Approximate values from a learned model for materials that may not exist.

CaLaAgSe3 [Pnma], Se_i defect, in the growth that favours it most / ML-r2SCAN with HSE06 band edges (remark: further charges may be stable) / formation energy with Fermi level in mid gap: 1.5 eV
Cu2InAlS4 [I-42m], Co_In defect, in the growth that favours it most / ML-r2SCAN with HSE06 band edges (remark: further charges may be stable) / formation energy with Fermi level in mid gap: 0.1 eV
Cs2Mg2AsPS8 [P21/m], Y_Cs defect, in the growth that favours it most / ML-r2SCAN+rVV10 with HSE06 band edges (remark: further charges may be stable) / formation energy with Fermi level in mid gap: 2.8 eV
ZnTeAsY [Cc], Va_As defect, in the growth that favours it most / ML-r2SCAN with HSE06 band edges (remark: further charges may be stable) / formation energy with Fermi level in mid gap: 2.1 eV
Nb3SBr7 [P3m1], Mn_Br defect, in the growth that favours it most / ML-r2SCAN+rVV10 with HSE06 band edges (remark: further charges may be stable) / formation energy with Fermi level in mid gap: 1.7 eV
AgCu2PSe4 [I-42m], F_Se defect, in the growth that favours it most / ML-r2SCAN with HSE06 band edges (remark: further charges may be stable) / formation energy with Fermi level in mid gap: 1.4 eV
Na5Nd4Ge4O16F [I-4], Va_F defect, in the growth that favours it most / ML-r2SCAN with HSE06 band edges (remark: further charges may be stable) / formation energy with Fermi level in mid gap: -0.6 eV
Al2SiO5 [Pnma], As on Si's site, in the growth that favours it most / ML-r2SCAN with HSE06 band edges (remark: further charges may be stable) / formation energy with Fermi level in mid gap: 1.7 eV